Compound & Space group & Method & Remark & Result \\
\hline
Ba4Nb3O10 & I4/mmm & ML-r²SCAN & without LO-TO splitting & highest zone-center phonon frequency 602 cm⁻¹ \\
SiO$_{2}$–Ta$_{2}$O$_{5}$–SrO glass (68.6 mol% SiO$_{2}$, 14.3 mol% Ta$_{2}$O$_{5}$, 17.1 mol% SrO) & - & ML-r²SCAN & a learned potential made the glass & formation energy -3.0 eV/atom \\